# ML estimates for materials that may not exist (not calculations)

With ML-r2SCAN with HSE06 band edges, we obtain for a Re interstitial (Re<sub>i</sub>) in orthorhombic AgAlO<sub>2</sub> (remark: further charges may be stable) a transition level above valence band (+1/0) of 1.86 eV. With an ML model of a dielectric-dependent hybrid + SOC, we obtain for the LaAl<sub>0.5</sub>Lu<sub>0.5</sub>O<sub>3</sub>/K<sub>0.5</sub>Na<sub>0.5</sub>NbO<sub>3</sub> interface, (001) orientation, at the in-plane lattice constant of PrScO<sub>3</sub> (remark: this method failed a lab check) a hole barrier from the first layer into the second of 0.01 eV.